Surrogate-model predictions

Sc2C(10-10) on a ThN(100) substrate; ML-r²SCAN+rVV10; separation work 1.67 J m-2